cubic Ti-W compound TiW₃(331) surface in Fm-3m, no. 225 by ML-r2SCAN → surface formation energy 3.36 J/m²
interface of MgS with Si, (001) orientation, at the in-plane lattice constant of Ge by ML-HSE06+SOC (remark: this method failed a lab check) → E_v(first layer) - E_v(second layer) -2.16 eV
rhombohedral Sc₅As₄Se(01-111) surface in R-3m, no. 166 by ML-r2SCAN → surface formation energy 0.77 J/m²
cubic Fe(110) with an orthorhombic Cs₂P₃(111) overlayer by ML-r²SCAN+rVV10 (remark: this method failed a lab check) → work of separation 1.27 J/m²
NaIrSe2 in Fd-3m, (100) surface by ML-r²SCAN+rVV10 → E_vac − E_VBM 4.39 eV
trigonal magnesium cadmium oxide MgCd₇O₈ in P3m1, no. 156, Li-on-Cd substitution by ML-r²SCAN with HSE06 band edges (remark: further charges may be stable) → (0/-1) level relative to the valence band maximum 0.38 eV
HfTi5As5 in C2/m, neutral Hf vacancy, Hf-rich by ML-r2SCAN → E_f 2.54 eV
Fe in I-43m, dilute W solute by ML-r2SCAN → solution energy E_sol (elemental solute reference) 0.44 eV